Estimates, from a fitted model

For each compound: ML-estimated fundamental band gap [eV]; ML-estimated rigidity [GPa]; ML-estimated volume per atom [Å³]; ML-estimated characteristic Debye temperature [K]; ML-estimated enthalpy of formation ΔH_f [eV atom⁻¹]
Cu0.88Os0.07Ag0.03InTe2 (#122) 0.97, 19, 30, 191, -0.31
Dy3Fe0.15Ga0.85O6 4.02, 65, 13.5, 411, -3.48
BaRb6Se4 2.75, 8, 40, 148, -1.46
Sm2HfS5 (#62) 1.65, 45, 21, 299, -2.15
AsBrO 3.47, 11, 23, 171, -0.94
Mg5B2.85Au0.15O9F 4.53, 63, 9.8, 650, -2.99
Rb4HgI6 3.20, 5.0, 45, 92.9, -1.34
Sr3Si0.25Ge0.75O 0.77, 33, 26, 300, -1.56